# Learned estimates of DFT results for real and hypothetical materials (not first-principles results)

With an ML model of the study of adsorption in HSE06+D4 (starting from r2SCAN's structures), we obtain for the (001) surface of HfSc4VGe4 in P4/m a HSE06-D4 Ead of H of -1.2 eV. Calculations on the (0001) facet of Fe5Ag in No. 164 with an ML model of the study of adsorption in HSE06 (starting from r2SCAN's structures) yield an energy of oxygen adsorption with the Heyd–Scuseria–Ernzerhof (HSE06) functional of 1.2 eV. With an ML model of the study of adsorption in HSE06 (starting from r2SCAN's structures), we obtain for the (041) facet of Zr3NiB3 in No. 63 an energy of oxygen adsorption with the Heyd–Scuseria–Ernzerhof (HSE06) functional of -2.9 eV. With ML-RPBE, we obtain for the (001) facet of PtCuAg2 in No. 99 a RPBE adsorption energy of OH of 0.7 eV.